Surrogate-model predictions

[ML-HSE06] θ-Al2O3 (C2/m, #12), defect pair of a K interstitial defect and a Cr interstitial defect (remark: shallow levels aren't counted): (-/0) CTL above the VBM = 6.54 eV
[surrogate HSE06] sinoite (N2OSi2), defect pair of a C interstitial defect and an As-on-Si substitution (remark: shallow levels aren't counted): (-/0) CTL above the VBM = 3.1 eV
[estimated HSE06] monoclinic HfO2 (P21/c), N on O's site next to a vacancy of O (remark: shallow levels aren't counted): (+/4+) CTL above the VBM = 1.31 eV
[ML-HSE06] wurtzite BeO, defect pair of a Cu interstitial defect and a F-on-O substitution (remark: shallow levels aren't counted): (3-/2-) CTL above the VBM = 9.47 eV
[ML-HSE06] C (Fd-3m), B on C's site next to Sb on C's site (remark: shallow levels aren't counted): (0/+) CTL above the VBM = 0.67 eV
[ML-predicted HSE06] c-In2O3, defect pair of a N-on-O substitution and a Lu-on-In substitution (remark: shallow levels aren't counted): (3+/4+) CTL above the VBM = 0.9 eV
[estimated HSE06] zincblende AsGa (F-43m, #216), defect pair of a Li interstitial defect and a S-on-As substitution (remark: shallow levels aren't counted): (0/2+) CTL above the VBM = 1.14 eV
[ML-HSE06] alpha-quartz O2Si (P3_221, #154), defect pair of a Ga-on-Si substitution and a Be-on-Si substitution (remark: shallow levels aren't counted): (-/0) CTL above the VBM = 1.97 eV
[ML-predicted HSE06] CuAu-type In0.5Ga0.5As, defect pair of a H interstitial defect and a K-on-In substitution, modeled as an ordered alloy (remark: shallow levels aren't counted): (-/0) CTL above the VBM = 0.09 eV
[ML-estimated HSE06] tetragonal SrTiO3 (I4/mcm), B on Sr's site next to P on Sr's site (remark: shallow levels aren't counted): (2-/0) CTL above the VBM = 3.16 eV
[ML-predicted HSE06] 2H-MoS2, defect pair of a Ni-on-Mo substitution and a N-on-S substitution (remark: shallow levels aren't counted): (2-/-) CTL above the VBM = 1.05 eV
[surrogate HSE06] β-N4Si3, defect pair of an O interstitial defect and a Sr-on-Si substitution (remark: shallow levels aren't counted): (0/+) CTL above the VBM = 0.7 eV
[estimated HSE06] quartz-type GeO2, defect pair of a Ni-on-Ge substitution and a Nb-on-Ge substitution (remark: shallow levels aren't counted): (-/0) CTL above the VBM = 2.6 eV
[ML-HSE06] hafnon (HfO4Si), defect pair of a Sc-on-Hf substitution and a N-on-O substitution (remark: shallow levels aren't counted): (-/0) CTL above the VBM = 2 eV
[ML-HSE06] h-BN (P6_3/mmc, #194), defect pair of a W-on-B substitution and a Si-on-B substitution (remark: shallow levels aren't counted): (-/0) CTL above the VBM = 4.39 eV
[ML-HSE06] InGaZnO4 (P2/m), La on In's site next to Mg on Zn's site, an ordered alloy (remark: shallow levels aren't counted): (0/+) CTL above the VBM = 0.16 eV
[ML-estimated HSE06] B1 MgO, defect pair of an Y-on-Mg substitution and a Sc-on-Mg substitution (remark: shallow levels aren't counted): (0/+) CTL above the VBM = 6.02 eV
[estimated HSE06] diamond-cubic Ge, defect pair of a C interstitial defect and N at a substitutional site (remark: shallow levels aren't counted): (-/0) CTL above the VBM = 0.52 eV
[ML-predicted HSE06] zincblende SZn (F-43m, #216), defect pair of an Y-on-Zn substitution and an Al-on-Zn substitution (remark: shallow levels aren't counted): (0/2+) CTL above the VBM = 2.78 eV
[ML-HSE06] diamond cubic Si (Fd-3m, #227), defect pair of a vanadium interstitial defect and interstitial Si (remark: shallow levels aren't counted): (-/0) CTL above the VBM = 1.1 eV
[ML-HSE06] monoclinic O2Zr (P2_1/c, #14), defect pair of a Sn-on-Zr substitution and a N-on-O substitution (remark: shallow levels aren't counted): (3-/-) CTL above the VBM = 4.61 eV
[ML-predicted HSE06] wurtzite AlN (P6_3mc, #186), defect pair of a Re-on-Al substitution and an I-on-N substitution (remark: shallow levels aren't counted): (4+/5+) CTL above the VBM = 0.02 eV
[ML-predicted HSE06] c-AsB, defect pair of a Ga-on-B substitution and antisite As on the B sublattice (remark: shallow levels aren't counted): (+/2+) CTL above the VBM = 0.83 eV
[ML-estimated HSE06] ordered Hf0.5Zr0.5O2 (Pc, #7), defect pair of a Sc-on-Hf substitution and a Ca-on-Zr substitution, modeled as an ordered alloy (remark: shallow levels aren't counted): (3-/-) CTL above the VBM = 1.51 eV
[ML-HSE06] 3C-SiC (F-43m), Be on Si's site next to Li on Si's site (remark: shallow levels aren't counted): (2-/-) CTL above the VBM = 1.14 eV
[ML-predicted HSE06] wurtzite ZnO (P63mc), P on Zn's site next to a vacancy of O (remark: shallow levels aren't counted): (+/3+) CTL above the VBM = 1.66 eV
[ML-HSE06] zinc-blende SiGe (F-43m), Au on Ge's site next to P on Ge's site, an ordered alloy (remark: shallow levels aren't counted): (0/+) CTL above the VBM = 0.1 eV
[ML-predicted HSE06] 2H-Se2W, defect pair of a Mn interstitial defect and a K interstitial defect (remark: shallow levels aren't counted): (2+/3+) CTL above the VBM = 0.44 eV
[ML-HSE06] cubic AlAs, defect pair of a vacant As site and an Ag-on-Al substitution (remark: shallow levels aren't counted): (3-/2-) CTL above the VBM = 2.06 eV
[estimated HSE06] anatase O2Ti (I4_1/amd, #141), defect pair of an In-on-Ti substitution and a C-on-O substitution (remark: shallow levels aren't counted): (0/+) CTL above the VBM = 3.24 eV
[ML-HSE06] ceria (CeO2), defect pair of a Mn-on-Ce substitution and a C-on-O substitution (remark: shallow levels aren't counted): (6+/7+) CTL above the VBM = 0.31 eV
[estimated HSE06] rhombohedral perovskite AlLaO3, defect pair of a vacant Al site and a Cl-on-O substitution (remark: shallow levels aren't counted): (0/+) CTL above the VBM = 0.93 eV